- VW7 [R-3m], neutral tungsten vacancy (Vac_{W}), tungsten chemical potential at its upper limit: ML-r²SCAN defect formation enthalpy ΔHf 4.1 eV
- SrCaPb2O6 [Pmn21], neutral lead vacancy (V_{Pb}), lead chemical potential at its upper limit: ML-r²SCAN defect formation enthalpy ΔHf 7.1 eV
- MgSnN2 [P-4], neutral N vacancy, N-rich: ML-r²SCAN defect formation enthalpy ΔHf 1.7 eV
- GdHfN2 [R-3m], neutral N vacancy, N-rich: ML-r²SCAN defect formation enthalpy ΔHf 4.4 eV
- Mg3CdTe4 [P-43m], neutral tellurium vacancy (V_{Te}), tellurium chemical potential at its upper limit: ML-r2SCAN+rVV10 defect formation enthalpy ΔHf 3.5 eV
- Cu2SnTe2S [Imm2], neutral S vacancy, S-rich: ML-r²SCAN defect formation enthalpy ΔHf 1.7 eV
- Hf4V6Fe3Ru2W [P4/mmm], neutral Hf vacancy, Hf-rich: ML-r²SCAN defect formation enthalpy ΔHf 3.3 eV
- NaSr2GePtClO10 [Cm], neutral strontium vacancy (V_{Sr}), strontium chemical potential at its upper limit: ML-r²SCAN defect formation enthalpy ΔHf 9.3 eV